Surrogate-model predictions

{"formula": "In(101) (I4/mmm)/Pd(111) (Fm-3m) interface", "xc": "estimated r²SCAN+rVV10", "ideal work of separation [J/m^2]": 3.28}